Estimated by a model fitted to DFT

Task: estimate the estimated HSE06 result for Cuᵢ diffusion in hexagonal BN (+2 charge state).
Answer: migration barrier 0.27 eV